compound, space group, case, functional, remark, result
HfScIn6Ga2Ag, P4/mmm, -, ML-r2SCAN, -, compression modulus 73 GPa
RbNa2BO3, Pmmn, oxygen-site fluorine, ML-HSE06, further charges may be stable, (0/+) thermodynamic transition level above the valence band edge 4.18 eV
In0.0625Ga0.9375As0.8125Sb0.1875–AlGaAs (Al fraction 0.25) heterointerface grown on GaAs(110), -, -, ML-HSE06 + spin-orbit coupling, this method failed a lab check, valence band lineup (In0.0625Ga0.9375As0.8125Sb0.1875 measured from Al0.25Ga0.75As) 0.49 eV
Al10Cu3HO20, P1, -, "ML-HSE06, on the structure from r2SCAN+U", -, optical permittivity ε_opt 4.18